Predictions of a model fitted to DFT for materials that may not exist.

| Compound | Theory | Remark | Tensile modulus [GPa] |
|---|---|---|---|
| Al$_{57}$Ge$_{8}$As$_{35}$ glass | ML-r2SCAN+rVV10 | a learned potential made the glass | 73 |
| La$_{0.75}$Sr$_{0.25}$O$_{1.123}$N$_{0.168}$ glass | ML-r2SCAN+rVV10 | a learned potential made the glass | 65 |